According to ML-r2SCAN+U, WSc2O6 (P42/mnm) (at 300 K) has a median τ of heat-carrying phonons of 10 ps.
At the ML-r2SCAN+U level, Ca5Cr3O12Cl (P63) (at T = 300 K) shows a median τ of heat-carrying phonons of 3.1 ps.